Surrogate-model predictions for known or invented materials

Sr₁₆La₂GaAg₂Ge in Cm
functional: ML-r2SCAN
elastic shear modulus: 9.0 GPa

Ga₂Be₂O₅ in C2/c
functional: ML-r2SCAN
elastic shear modulus: 93 GPa

Ir₂ZrNi in P4mm
functional: ML-r2SCAN
elastic shear modulus: 110 GPa

Mg₇Zr₂Nb₆Se₃O₉ in P-6
functional: ML-r2SCAN
elastic shear modulus: 97 GPa